Within ML-HSE, HfTiON2 [Ibca] is found to have a predicted band gap of 2.14 eV.
orthorhombic Ba21In3Co7N2O7 [Fddd] was studied in ML-GGA-PBEsol, where its K_0 equals 39.1 GPa.
orthorhombic Bi2UO6 [Pbcn] was studied in ML-r2SCAN+rVV10, where its predicted band gap equals 1.94 eV.
trigonal Mg18Ga17AlSe18S27 [P3m1] was studied in ML-vdW-DF-cx, where its predicted band gap equals 0.92 eV.
monoclinic Ag3Al2Co2 [C2/m] was studied in ML-r²SCAN, where its formation energy from the elements equals -0.04 eV/atom.
Within ML-r2SCAN+rVV10, amorphous Nb18Si29Te53 (remark: a learned potential made the glass) is found to have a modulus of elasticity of 28.7 GPa.
Fm-3m KBr(110) on Pnnm OsP2(010) was studied in ML-r2SCAN+rVV10 with HSE06 band edges, where its barrier height for holes going from KBr to OsP2 equals -2.03 eV.
cubic TiIrCuGa [F-43m] was studied in ML-r²SCAN, where its predicted band gap equals 0.00 eV.
MgS/Ge0.875Sn0.125 on Si0.5Ge0.5(001) was studied in ML-HSE06+SOC (remark: this method failed a lab check), where its barrier height for electrons going from MgS to Ge0.875Sn0.125 equals -0.62 eV.
Within ML-HSE, hexagonal Hf7Ti2O9 [P-62m] is found to have a predicted band gap of 0.00 eV.
Within ML-r2SCAN+rVV10, amorphous Al0.61B0.3Si0.09O1.545 (remark: a learned potential made the glass) is found to have a modulus of elasticity of 107 GPa.
cubic CaPdGe(111) surface [P2_13] was studied in ML-r²SCAN, where its workfunction equals 3.86 eV.